Predictions of a model fitted to DFT for real and hypothetical materials

| Crystal | Symmetry | System | Theory | Unrelaxed defect formation energy [eV] |
|---|---|---|---|---|
| GeP2 | Pnnm | neutral Ge vacancy, Ge-rich | ML-r2SCAN meta-GGA | 2.6 |